Estimated by a model fitted to DFT

estimated r2SCAN+rVV10 predicts that P63/mmc Ti2GaC(10-10) on P6222 CrSi2(10-10) (remark: this method failed a lab check: work of separation) has a work per unit area to separate the interface into two free surfaces of 3.8 J/m².
estimated r2SCAN+rVV10 gives the Fm-3m ZrO2(110)/P21/c Ba3As14(010) interface a work per unit area to separate the interface into two free surfaces of 0.5 J/m².
estimated r2SCAN+rVV10 gives the Im-3m Fe(111)/P63/mmc Ta2GaC(0001) interface a work per unit area to separate the interface into two free surfaces of 4.6 J/m².
estimated r2SCAN+rVV10 predicts that Pm-3m AuZn(110) on Pmmn RuB2(100) has a work per unit area to separate the interface into two free surfaces of 2.7 J/m².